These calculated values have been blurred a little, so none is exact

One H atom in an interstitial position paired with H at an interstitial site at nearest-neighbour distance in rutile GeO2 in P42/mnm was studied in approximate HSE06, where its binding energy, neutral complex from neutral partners equals 0.02 eV.